Rb2PrBr5 (Pnma), at 300 K / ML-r2SCAN+rVV10 / lattice thermal conductivity without isotope scattering 0.48 W m⁻¹ K⁻¹